Machine-learning estimates, not calculations

Ge2ON2 (110) (Cmc21)/MoS2 (0001) (R3m) interface
functional: ML-r2SCAN+rVV10
separation work: 0.35 J/m2

Hf2S (0001) (P63/mmc)/SrAg5 (10-10) (P6/mmm) interface
functional: ML-r2SCAN+rVV10
separation work: 2.67 J/m2

Pm-3m PrCd(110) on P63mc GaN(11-20)
functional: ML-r2SCAN+rVV10
remark: this method failed a lab check: work of separation
separation work: 2.03 J/m2

FePt (100) (P4/mmm)/FePd (001) (P4/mmm) interface
functional: ML-r2SCAN+rVV10
separation work: 5.48 J/m2

PtSb (10-10) (P63/mmc)/SrPd2 (100) (Fd-3m) interface
functional: ML-r2SCAN+rVV10
separation work: 2.04 J/m2

P63/mmc Dy(0001) on P-6m2 MoC(10-11)
functional: ML-r2SCAN+rVV10
separation work: 3.52 J/m2

GdSb (100) (Fm-3m)/LaYO3 (100) (Pnma) interface
functional: ML-r2SCAN+rVV10
remark: this method failed a lab check: work of separation
separation work: 1.28 J/m2

Mo5Si3 (101) (I4/mcm)/LiPb (11-20) (R-3m) interface
functional: ML-r2SCAN+rVV10
separation work: 1.88 J/m2

Fe2B (001) (I4/mcm)/Co2B (211) (I4/mcm) interface
functional: ML-r2SCAN+rVV10
separation work: 4.71 J/m2

RhTe (10-10) (P63/mmc)/ScF3 (110) (Pm-3m) interface
functional: ML-r2SCAN+rVV10
remark: this method failed a lab check: work of separation
separation work: 0.34 J/m2

Pm-3m VTc(100) on Cmcm ScGe(111)
functional: ML-r2SCAN+rVV10
separation work: 3.66 J/m2

Ti3SiC2 (0001) (P63/mmc)/ScGe2 (010) (Cmcm) interface
functional: ML-r2SCAN+rVV10
separation work: 4.7 J/m2

YCu5 (0001) (P6/mmm)/TeO2 (101) (P41212) interface
functional: ML-r2SCAN+rVV10
remark: this method failed a lab check: work of separation
separation work: 2.06 J/m2

Mn2Au (103) (I4/mmm)/HfSe2 (0001) (P-3m1) interface
functional: ML-r2SCAN+rVV10
remark: this method failed a lab check: work of separation
separation work: 0.8 J/m2

YB2 (11-20) (P6/mmm)/Bi2TeO6 (010) (Cmce) interface
functional: ML-r2SCAN+rVV10
remark: this method failed a lab check: work of separation
separation work: 3.19 J/m2

GaAs (100) (F-43m)/MgAl2O4 (100) (Fd-3m) interface
functional: ML-r2SCAN+rVV10
separation work: 2.21 J/m2

Nb2Se (001) (C2/m)/SrAgP (10-12) (P63/mmc) interface
functional: ML-r2SCAN+rVV10
remark: this method failed a lab check: work of separation
separation work: 1.01 J/m2

Fm-3m Ni(100) on Pnma CoB(001)
functional: ML-r2SCAN+rVV10
separation work: 4.53 J/m2

NiSi (011) (Pnma)/TiH2 (101) (I4/mmm) interface
functional: ML-r2SCAN+rVV10
separation work: 2.35 J/m2

Fd-3m ScNi2(111) on P4/mmm TiAl(001)
functional: ML-r2SCAN+rVV10
separation work: 4.7 J/m2

P63mc GaN(10-10) on P-31m SrSb2O6(11-20)
functional: ML-r2SCAN+rVV10
separation work: 2.21 J/m2

P63/mmc Hf(0001) on Fd-3m YRh2(111)
functional: ML-r2SCAN+rVV10
separation work: 3.71 J/m2

TaTe2 (20-1) (C2/m)/VIr3 (111) (Pm-3m) interface
functional: ML-r2SCAN+rVV10
separation work: 1.51 J/m2

ScS (100) (Fm-3m)/GeTe (100) (Fm-3m) interface
functional: ML-r2SCAN+rVV10
remark: this method failed a lab check: work of separation
separation work: 0.73 J/m2

Al (100) (Fm-3m)/Sr4As2O (101) (I4/mmm) interface
functional: ML-r2SCAN+rVV10
remark: this method failed a lab check: work of separation
separation work: 0.96 J/m2

ErMg (100) (Pm-3m)/Mn3Ga (001) (I4/mmm) interface
functional: ML-r2SCAN+rVV10
separation work: 2.81 J/m2

PtAl (100) (P213)/Ru7B3 (10-10) (P63mc) interface
functional: ML-r2SCAN+rVV10
separation work: 3.43 J/m2

Sr2Nb5O9 (001) (P4/mmm)/Zr3Al3C5 (0001) (P63/mmc) interface
functional: ML-r2SCAN+rVV10
separation work: 1.73 J/m2

Nb4N5 (100) (I4/m)/SnO2 (110) (P42/mnm) interface
functional: ML-r2SCAN+rVV10
remark: this method failed a lab check: work of separation
separation work: 2.19 J/m2

P63/mmc Dy(10-11) on I4/mmm Mn2Au(001)
functional: ML-r2SCAN+rVV10
separation work: 2.98 J/m2

P4/mmm TiAl(110) on Im-3m W(110)
functional: ML-r2SCAN+rVV10
separation work: 4.47 J/m2

V3Sb (111) (Pm-3n)/Ge4As2Te7 (0001) (R-3m) interface
functional: ML-r2SCAN+rVV10
remark: this method failed a lab check: work of separation
separation work: 2.76 J/m2